# Neural-network predictions for known or invented materials (not first-principles results)

Task: estimate the ML-r2SCAN+rVV10 with HSE06 band edges result for AgMg(110)/SrMoO4(112).
Answer: electron barrier 0.64 eV

Q: What does ML-DFT (r2SCAN) give for the (011) surface of CsRbSc2Hf6N10 [Pm]?
A: The surface energy is 1.05 J/m2.

Q: What does ML-DFT (r2SCAN) give for YPtAs [P6_3/mmc, hexagonal]?
A: The formation energy is -1.39 eV/atom.

Task: estimate the ML-DFT (r2SCAN) result for SrMg(SO4)2 [R-3].
Answer: shear modulus 41.2 GPa